Estimated by a model fitted to DFT

At the ML-predicted r2SCAN+rVV10 level, R-3m BaTiF6(11-20) on Cmc21 Al4CO4(010) shows a work of separation of 0.7 J/m². At the ML-predicted r2SCAN+rVV10 level, P6/mmm HfB2(0001) on Pca21 CoAsS(010) (remark: this method failed a lab check: work of separation) shows a work of separation of 3.7 J/m². According to ML-predicted r2SCAN+rVV10, tetragonal NbIr(110)/hexagonal Zr2InN(0001) has a work of separation of 5.1 J/m². At the ML-predicted r2SCAN+rVV10 level, TiN(001)/Fe2P-type Pd2Si(0001) (remark: this method has passed no lab check, and failed one on pairs that react) shows a work of separation of 2 J/m². According to ML-predicted r2SCAN+rVV10, Fd-3m MgCu2(111) on I222 Ag2BaSnSe4(010) (remark: this method failed a lab check: work of separation) has a work of separation of 1.4 J/m². According to ML-predicted r2SCAN+rVV10, orthorhombic Mo2C(111)/hexagonal Ti2AlN(0001) has a work of separation of 4.7 J/m². According to ML-predicted r2SCAN+rVV10, monoclinic MoO2(10-1)/hexagonal WN(0001) has a work of separation of 4.2 J/m². At the ML-predicted r2SCAN+rVV10 level, cubic Ba3SnO(110)/orthorhombic ScSi(010) shows a work of separation of 0.7 J/m². At the ML-predicted r2SCAN+rVV10 level, P63/mmc Sr(10-10) on P6/mmm ThNi2(10-10) shows a work of separation of 2.6 J/m². At the ML-predicted r2SCAN+rVV10 level, cubic Cs2PbCl6(100)/rhombohedral Ga2O3(01-12) shows a work of separation of 0.3 J/m². According to ML-predicted r2SCAN+rVV10, tetragonal WO3(001)/rhombohedral MgTiO3(01-12) has a work of separation of 0.8 J/m². At the ML-predicted r2SCAN+rVV10 level, P63/mmc Ti3Al(0001) on Pm-3m CoAl(110) shows a work of separation of 4.4 J/m².